Machine-learning estimates, not calculations

{"formula": "β-Ga2O3", "case": "Al_Ga-Lu_Ga complex", "xc": "ML-HSE06", "binding energy (positive if they attract) (Al_Ga(0) + Lu_Ga(0) → Al_Ga–Lu_Ga(0)) [eV]": 0.02}
{"formula": "cuprite Cu2O", "case": "one Mg atom in place of a host Cu atom immediately neighbouring Si on the Cu sublattice", "xc": "ML-predicted HSE06", "pair binding energy (Mg_Cu(0) + Si_Cu(0) → Mg_Cu–Si_Cu(0)) [eV]": 0.83}
{"formula": "monoclinic HfO2", "case": "B_Hf-H_i pair", "xc": "surrogate HSE06", "binding energy for B_Hf(-2) + H_i(-1) → B_Hf–H_i(-3) [eV]": 0.69}
{"formula": "2H-MoS2", "sg": "P63/mmc", "case": "complex of Cl in place of one S atom and In substituting for Mo", "xc": "surrogate HSE06", "binding energy in the neutral charge state [eV]": 1.79}